Provenance: each value below was estimated by a machine-learned model emulating the named method, and none was calculated or measured. Some random noise has been added.

The ML-predicted r2SCAN value of the work of adhesion (energy per area to part the interface into relaxed surfaces, leaving the impurity where the energy is lower) for an interface holding 1.25 ML of Cl between Ce(111) and ZrC(001) (rock salt structure) (remark: not checked against measurements) is 0.2 J/m2.
In ML-predicted r2SCAN, the film-substrate work of separation (including relaxation, with the impurity remaining on the surface where it is more stable) associated with Pt3Sn(111)/Pd-ended PdCoO2(0001) (delafossite structure) with Cr at an areal density of 10.1 nm^-2 between film and substrate (remark: not checked against measurements) is about 3.73 J/m2.
For a system consisting of RuAl(110) on HfO2(210) (polar orthorhombic hafnia structure) with 3.5e14 atoms/cm² of N between them (remark: this method failed a lab check: a work of adhesion's change between two substrates), the ML-predicted r2SCAN+rVV10 relaxed work of separation (impurity left on the energetically preferred surface) is about 1.54 J/m².
With ML-predicted r2SCAN+rVV10, the relaxed work of separation (impurity left on the energetically preferred surface) for an interface holding 0.62 ML of S between Ru(0001) and Nb2O5(111) (B-type pentoxide structure) (remark: this method failed a lab check: a work of adhesion's change between two substrates) is about 0.4 J/m².
With exchange and correlation described by ML-predicted r2SCAN+rVV10, the work of adhesion (energy per area to part the interface into relaxed surfaces, leaving the impurity where the energy is lower) for Au(111) bonded to WB(112) (α-MoB structure) with B at a dose of 6.1e14 cm^-2 in between (remark: this method has passed no lab check, and failed one on pairs that react) is 2.7 J/m2.
The predicted relaxed separation energy per unit area for the Ru(0001)/rock salt-type SrO(001) junction incorporating 1.1e15 F atoms per square centimetre (remark: this method failed a lab check: a work of adhesion's change between two substrates), using ML-predicted r2SCAN+rVV10, is about 1.55 J/m².
If ML-predicted r2SCAN is used for the V(110)/Hf-ended SrHfO3(101) (orthorhombic perovskite structure) boundary decorated with C at 1/3 monolayer coverage (remark: not checked against measurements), the resulting relaxed interfacial work of separation is about 1.48 J/m2.
The short answer is that the ML-predicted r2SCAN relaxed work of separation (cost per unit area of detaching the film, with the impurity on the more favourable face) for Cu(111) on BaO-ended BaZrO3(001) (cubic perovskite structure) with a sheet density of 2.8e14 Mn atoms per cm² where the two meet (remark: not checked against measurements) is 1.4 J/m2.
At the ML-predicted r2SCAN+rVV10 level, the relaxed adhesion energy (work per area to split the interface, minimized over which surface keeps the impurity) for Au(001) deposited over Mg at a coverage of 2/3 ML on NaCl(001) (rock salt structure) (remark: this method failed a lab check: a work of adhesion's change between two substrates) is 0.6 J/m².
If you need the work of adhesion (energy per area to part the interface into relaxed surfaces, leaving the impurity where the energy is lower) for the TiAl(101)/LiCl(110) (rock salt structure) junction incorporating S impurities at 5.5e14 cm⁻² (remark: not checked against measurements), ML-predicted r2SCAN gives 0.2 J/m2.
The relaxed work of adhesion for the Rh(111)/Sr2TiO4(001) (K2NiF4 structure) boundary decorated with H at an areal density of 6.0 nm^-2 (remark: this method failed a lab check: a work of adhesion's change between two substrates), according to ML-predicted r2SCAN+rVV10, is 1.2 J/m².
Q: What is the ML-predicted r2SCAN+rVV10 work of separation for Ru(0001) deposited over Cl at 0.38 monolayer coverage on baryte-type BaSO4(100) (remark: this method failed a lab check: a work of adhesion's change between two substrates)? A: about 0.4 J/m².
As for Cu(111) in contact with HfO2(-111) (baddeleyite structure) across an interface containing F at a coverage of 0.62 ML (remark: not checked against measurements), the relaxed interfacial work of separation with ML-predicted r2SCAN comes out at 1.0 J/m².
Here the relaxed work of separation (impurity left on the energetically preferred surface) for a layer of Sc(0001) on a substrate of W2C(111) (ζ-Fe2N structure) with S at 2/3 monolayer coverage sandwiched between them (remark: this method has passed no lab check, and failed one on pairs that react) is given by ML-predicted r2SCAN+rVV10 as 3.3 J/m2.
Modelling the TiN(001)/ζ-Fe2N-type V2C(110) junction incorporating N at a coverage of 1/3 ML (remark: not checked against measurements) with ML-predicted r2SCAN, one finds that the interfacial work of separation is 1.1 J/m2.
The table lists the ML-predicted r2SCAN relaxed work of separation (cost per unit area of detaching the film, with the impurity on the more favourable face) for Ag(111) bonded to TiSi2(111) (C49 structure) with 12.6 F atoms per square nanometre in between (remark: not checked against measurements) as 0.4 J/m².
